| Compound | Symmetry | Method | Total (electronic + ionic) dielectric constant |
|---|---|---|---|
| PVO5 | P21/c | ML-r²SCAN+U+rVV10 | 13.4 |
| Co2SiO4 | Fddd | ML-r²SCAN | 10.1 |